{"compound": "hexagonal Sc4Mo5C9", "space_group": "P-6m2", "method": "ML-DFT-r2SCAN", "phonon-limited resistivity at 300 K [μΩ cm]": 114}
{"compound": "SnAs7Rh16", "space_group": "P-6m2", "method": "ML-DFT-r2SCAN", "phonon-limited resistivity at 300 K [μΩ cm]": 54}
{"compound": "tetragonal Hf5Sc3B10Ir2", "space_group": "I41/amd", "method": "ML-DFT-r2SCAN", "phonon-limited resistivity at 300 K [μΩ cm]": 58}
{"compound": "orthorhombic dimolybdenum nitride (Mo2N)", "space_group": "Pbcn", "method": "ML-PBEsol+SOC", "phonon-limited resistivity at 300 K [μΩ cm]": 41}
{"compound": "orthorhombic InLa2N", "space_group": "Cmc21", "method": "ML-DFT-r2SCAN", "phonon-limited resistivity at 300 K [μΩ cm]": 114}
{"compound": "cubic BaNiGe", "space_group": "P213", "method": "ML-DFT-r2SCAN", "phonon-limited resistivity at 300 K [μΩ cm]": 52}
{"compound": "monoclinic Ag3Te2H3Pd6Pt2", "space_group": "C2/m", "method": "ML-DFT-r2SCAN", "phonon-limited resistivity at 300 K [μΩ cm]": 24}
{"compound": "hexagonal WZrGe", "space_group": "P63/mmc", "method": "ML-DFT-PBEsol", "phonon-limited resistivity at 300 K [μΩ cm]": 37}
{"compound": "tetragonal Sc2Ti2Sn2O", "space_group": "I4/mmm", "method": "ML-DFT-PBEsol", "phonon-limited resistivity at 300 K [μΩ cm]": 76}
{"compound": "cubic Co7NiGe16", "space_group": "Fm-3m", "method": "ML-DFT-r2SCAN", "phonon-limited resistivity at 300 K [μΩ cm]": 19}
{"compound": "Hf2In", "space_group": "I4/mcm", "method": "ML-DFT-r2SCAN", "phonon-limited resistivity at 300 K [μΩ cm]": 49}
{"compound": "MnP-type RhSb", "method": "ML-DFT-r2SCAN", "phonon-limited resistivity at 300 K [μΩ cm]": 33}
{"compound": "tetragonal protactinium dicarbide (PaC2)", "space_group": "I4/m", "method": "ML-DFT-r2SCAN", "phonon-limited resistivity at 300 K [μΩ cm]": 22}
{"compound": "TiSb2", "space_group": "Fddd", "method": "ML-DFT-r2SCAN", "phonon-limited resistivity at 300 K [μΩ cm]": 60}
{"compound": "orthorhombic titanium monosilicide (TiSi)", "space_group": "Pnma", "method": "ML-PBEsol+SOC", "phonon-limited resistivity at 300 K [μΩ cm]": 21}
{"compound": "tetragonal PrPdSi3", "space_group": "I4mm", "method": "ML-DFT-r2SCAN", "phonon-limited resistivity at 300 K [μΩ cm]": 21}
{"compound": "tetragonal RuTh2", "space_group": "I4/mcm", "method": "ML-DFT-r2SCAN", "phonon-limited resistivity at 300 K [μΩ cm]": 64}
{"compound": "monoclinic Y6CS5", "space_group": "C2/m", "method": "ML-PBEsol+SOC", "phonon-limited resistivity at 300 K [μΩ cm]": 22}
{"compound": "cubic LiPd6Al", "space_group": "Fm-3m", "method": "ML-DFT-r2SCAN", "phonon-limited resistivity at 300 K [μΩ cm]": 22}
{"compound": "orthorhombic Tb2Rh2B", "space_group": "Immm", "method": "ML-DFT-r2SCAN", "phonon-limited resistivity at 300 K [μΩ cm]": 42}
{"compound": "rhombohedral Ca2ZrCu2Si2S", "space_group": "R-3m", "method": "ML-DFT-PBEsol", "phonon-limited resistivity at 300 K [μΩ cm]": 36}
{"compound": "BiFeO", "space_group": "P2/c", "method": "ML-DFT-r2SCAN", "phonon-limited resistivity at 300 K [μΩ cm]": 41}
{"compound": "orthorhombic ordered Hf0.2Ti0.8C", "space_group": "Imma", "method": "ML-DFT-r2SCAN", "phonon-limited resistivity at 300 K [μΩ cm]": 14}
{"compound": "Hf5ZrC4", "space_group": "C2/m", "method": "ML-DFT-r2SCAN", "phonon-limited resistivity at 300 K [μΩ cm]": 61}
{"compound": "Hf8GaC4", "space_group": "C2/m", "method": "ML-DFT-r2SCAN", "phonon-limited resistivity at 300 K [μΩ cm]": 64}
{"compound": "tetragonal MnCrCoSb", "space_group": "P4mm", "method": "ML-DFT-r2SCAN", "phonon-limited resistivity at 300 K [μΩ cm]": 47}
{"compound": "orthorhombic Ti6ON2", "space_group": "Pnnm", "method": "ML-DFT-PBEsol", "phonon-limited resistivity at 300 K [μΩ cm]": 64}
{"compound": "CuGa", "space_group": "P4/mmm", "method": "ML-PBEsol+SOC", "phonon-limited resistivity at 300 K [μΩ cm]": 7}
{"compound": "hexagonal Hf2NP", "space_group": "P63/mmc", "method": "ML-DFT-r2SCAN", "phonon-limited resistivity at 300 K [μΩ cm]": 21}
{"compound": "monoclinic Ce3Ac2Te", "space_group": "C2/m", "method": "ML-DFT-r2SCAN", "phonon-limited resistivity at 300 K [μΩ cm]": 105}
{"compound": "cubic La5Fe3Al2", "space_group": "I213", "method": "ML-DFT-r2SCAN", "phonon-limited resistivity at 300 K [μΩ cm]": 265}
{"compound": "orthorhombic NdPdGe2", "space_group": "Cmcm", "method": "ML-DFT-r2SCAN", "phonon-limited resistivity at 300 K [μΩ cm]": 28}